Rough figures, taken from calculations and perturbed at random.

[approximate HSE06] The barrier to long-range migration in three dimensions for Ca migration by the vacancy mechanism in ZnS (F-43m, zinc-blende, on Zn's site, paired with a vacancy of Zn, charge -2) (remark: The r2SCAN search in 216 sites also met a path whose top is at only about 1.3 eV) is about 1.66 eV.
Going by approximate HSE06, the metastable (-2/-3) triple acceptor level below the conduction band for Sr_Hf-Y_Hf in HfO2 (hafnium dioxide) (#29) should be 5.03 eV.
When Al_Hf-Ti_Hf in o-hafnium dioxide (#29) is treated with approximate PBE0, the (-2/-3) triple acceptor level above the valence band is about 5.62 eV.
With exchange and correlation described by approximate r2SCAN, the strongest segregation energy for titanium containing dissolved manganese at 400 kelvin is -0.2 eV.
The approximate r2SCAN with hybrid band edges result for the conduction band discontinuity (Ti2Y2O7 minus GaN) of a-Ti2Y2O7 in contact with GaN (remark: a learned potential made the glass; this method failed a lab check: barrier for electrons) is 0.5 eV.
